ML-r2SCAN gives the (111) surface of intermetallic Sr2TiCu2Sn (space group #216) a work function of 2.51 eV.
ML-r2SCAN gives a Re2P/AlGaN2(0001) Schottky junction an interface energy of 2.07 J/m².
ML-HSE06 gives the (031) surface of praseodymium palladium tin oxide (Pr2PdSnO7) (space group #74) (from the bulk band edges) (remark: 4f levels left out) an ionization potential of 6.59 eV.
ML-r2SCAN predicts that BeCu2SiSe4S8 (space group Cm) has a mean lattice thermal conductivity with one isotope of each element at 300 K by the Boltzmann equation in r2SCAN of 1.81 W/(m K).
ML-r²SCAN+rVV10 gives C8H8Cl2N4Hg (space group #68) a hole mass of 2.84 m_e.
ML-r2SCAN predicts that intermetallic YZnCu4 (space group #71) has a resistivity at 300 K of 14.6 μΩ cm.
ML-r²SCAN+rVV10 predicts that glassy Zr44Se34Te22 (remark: a learned potential made the glass) has a Young's modulus of 55 GPa.
ML-HSE06 gives sodium manganese rhodium sulfide (Na2MnRh2S6) (space group #12) a predicted band gap of 1.48 eV.
ML-r²SCAN+rVV10 with HSE06 band edges predicts that BiOBr monolayer supported on AuAl2(111) (remark: this method failed a lab check) has an electron barrier of -0.49 eV.
ML-r²SCAN+rVV10 gives the (010) surface of PbB2Se4 (space group #9) an ionization potential of 5.53 eV.
ML-r²SCAN+rVV10 with HSE06 band edges gives Ru(0001)/shcherbinaite-type V2O5(001) an electron barrier of 0.48 eV.
ML-PBEsol+U gives CaNiO2 (space group Cmmm) an electronic permittivity of 5.51.
ML-r2SCAN predicts that the (114) surface of LuHf2Pt3Sn2Bi (space group #119) has a surface energy of 1.63 J/m².
ML-r2SCAN gives a TiIr/GaAs(110) Schottky junction an interface energy of 0.74 J/m².
an ML model of the study of adsorption in HSE06+D4 (starting from r²SCAN+rVV10's structures) gives the (021) surface of intermetallic Ca2Ni2Au (space group #60) an adsorption energy of O by HSE06+D4 of -1.39 eV.
ML-HSE06 predicts that arsenic on the oxygen site in Be2AlO2N (space group #164) (remark: further charges may be stable) has a transition level above valence band (0/-1) of 3.07 eV.
ML-r2SCAN gives the (101) surface of Sc4Ru5Al (space group P4/mmm) a surface energy of 2.15 J/m².
ML-r²SCAN with HSE06 band edges gives MoB on ZnTe(001) (remark: this method failed a lab check) an electron barrier of 1.49 eV.
ML-r2SCAN predicts that Pd dissolved in Co (hcp) at 900 K has a free energy of segregation to grain boundaries of -0.26 eV.
ML-r2SCAN gives hafnium nickel antimonide (Hf5NiSb3) (space group #193) a plasma frequency of 2.96 eV.
ML-r2SCAN predicts that the (100) surface of Y7Zr8Ga12Ir7 (space group P-4m2) has a surface energy of 1.66 J/m².
ML-r²SCAN+U gives BiMnF4 (space group C2/c) a hole mass of 3.4 m_e.
ML-r²SCAN+rVV10 with HSE06 band edges predicts that GaTe monolayer supported on Mg(10-10) (remark: this method failed a lab check) has an electron barrier of 0.38 eV.
ML-r2SCAN predicts that the (100) surface of silver yttrium chloride (AgYCl4) (space group #13) has an ionization potential of 7.11 eV.
ML-r2SCAN gives francium potassium plutonium oxide (Fr2KPu3O12) (space group #166) a mean electron effective mass of 3.6 electron masses.
ML-HSE06 predicts that amorphous Ge42Sb11S16Ga31 (remark: a learned potential made the glass) has a predicted gap without tail states of 1.67 eV.
ML-r2SCAN predicts that rhodium platinum antimonide (Rh3Pt3Sb2) (space group #47) has a bulk modulus of 219 GPa.
ML-r²SCAN+rVV10 gives the (100) surface of ZrS3 (space group P21/m) (from the bulk band edges) an ionization potential of 6.10 eV.
ML-r²SCAN and HSE06 predicts that Zr5Ag2Sb2N4O10 (space group #12) has an electronic permittivity of 5.01.
ML-r²SCAN+rVV10 with HSE06 band edges gives sulfur on the fluorine site in calcium bismuth fluoride (Ca2BiF) (space group #14) (remark: further charges may be stable) a transition level above valence band (0/-1) of 0.21 eV.
ML-r2SCAN predicts that the (031) surface of Mg5Pt6Sb (space group Immm) has a work function of 4.25 eV.
ML-r²SCAN, quasi-harmonic to first order predicts that intermetallic ErZn6Cu2Pt (space group #10) has a mean linear thermal expansion at 300 K by r2SCAN of 15.7 10⁻⁶/K.